* Zn3GeO [Pnma], vacant O site (Va_O): ML-DD-RSH-CAM (remark: further charges may be stable) transition level above valence band (+1/0) 0.21 eV
* ZnMgSe2 [P-4m2], Tb replacing Zn (Tb_Zn): ML-r2SCAN+rVV10 with HSE06 band edges (remark: further charges may be stable; 4f levels left out) transition level above valence band (+1/0) 2.91 eV
* GaAl4Sb5 [Imm2], Ti on Al's site: ML-DD-RSH-CAM (remark: further charges may be stable) transition level above valence band (+1/0) 0.10 eV
* PbSe [Fm-3m], H interstitial (H_i): ML-HSE06 hybrid DFT (remark: further charges may be stable) transition level above valence band (+1/0) 0.67 eV
* NaDyS2 [R-3m], interstitial Na: ML-r2SCAN+rVV10 with HSE06 band edges (remark: further charges may be stable; 4f levels left out) transition level above valence band (+1/0) 3.10 eV
* Ag2HgGeTe2S2 [C2], interstitial H: ML-HSE06 hybrid DFT (remark: further charges may be stable) transition level above valence band (+1/0) 0.86 eV
* In2Mg2Se4S [P2_12_12_1], Ni replacing S (Ni_S): ML-HSE06 hybrid DFT (remark: further charges may be stable) transition level above valence band (+1/0) 1.04 eV
* Ba6SrZrB6O18 [R-3], Nd replacing Sr (Nd_Sr): ML-r2SCAN with HSE06 band edges (remark: further charges may be stable; 4f levels left out) transition level above valence band (+1/0) 4.68 eV
* Al4TiO8 [C2/m], Al on Ti's site: ML-HSE06 hybrid DFT (remark: further charges may be stable) transition level above valence band (+1/0) 0.41 eV
* Hg2Na4K2O5 [P4_2/mnm], Na self-interstitial (Na_i): ML-r2SCAN with HSE06 band edges (remark: further charges may be stable) transition level above valence band (+1/0) 2.48 eV
* ZrHf3O8 [P-1], Nb replacing Hf (Nb_Hf): ML-r2SCAN with HSE06 band edges (remark: further charges may be stable) transition level above valence band (+1/0) 3.66 eV
* MgSiP2 [I-42d], S replacing P (S_P): ML-HSE06 hybrid DFT (remark: further charges may be stable) transition level above valence band (+1/0) 1.78 eV
* YN [F-43m], vacant N site (Va_N): ML-HSE06 hybrid DFT (remark: further charges may be stable) transition level above valence band (+1/0) 2.61 eV
* SnBa2S4 [Ama2], antisite Sn on the Ba sublattice (Sn_Ba): ML-r2SCAN+rVV10 with HSE06 band edges (remark: further charges may be stable) transition level above valence band (+1/0) 0.82 eV
* TiHf3O8 [P-1], H interstitial (H_i): ML-r2SCAN with HSE06 band edges (remark: further charges may be stable) transition level above valence band (+1/0) 3.61 eV
* BaSe2 [C2/c], Br replacing Se (Br_Se): ML-DD-RSH-CAM (remark: further charges may be stable) transition level above valence band (+1/0) 1.05 eV
* Lu2O3 [P-3m1], Zr replacing Lu (Zr_Lu): ML-DD-RSH-CAM (remark: further charges may be stable) transition level above valence band (+1/0) 5.97 eV
* RbDyS2 [R-3m], Zr on Dy's site: ML-r2SCAN+rVV10 with HSE06 band edges (remark: further charges may be stable; 4f levels left out) transition level above valence band (+1/0) 2.55 eV
* GaAlAs2 [P-4m2], Si on Al's site: ML-DD-RSH-CAM (remark: further charges may be stable) transition level above valence band (+1/0) 1.98 eV
* PtS2 [R-3m], Br replacing S (Br_S): ML-r2SCAN+rVV10 with HSE06 band edges (remark: further charges may be stable) transition level above valence band (+1/0) 1.30 eV
* GaS [P-6m2], Cl on S's site: ML-r2SCAN+rVV10 with HSE06 band edges (remark: further charges may be stable) transition level above valence band (+1/0) 1.62 eV
* Al2GaP3 [Cc], Si replacing Al (Si_Al): ML-r2SCAN with HSE06 band edges (remark: further charges may be stable) transition level above valence band (+1/0) 2.23 eV
* Fe2S3 [Ia-3], vacant S site (Va_S): ML-HSE06 hybrid DFT (remark: further charges may be stable) transition level above valence band (+1/0) 1.02 eV
* bixbyite Ga2O3, H interstitial (H_i): ML-HSE06 hybrid DFT (remark: further charges may be stable) transition level above valence band (+1/0) 4.34 eV